Key facts about C3O13Se3Si2Sr6
• ML-estimated Debye temperature Θ_D: 320 K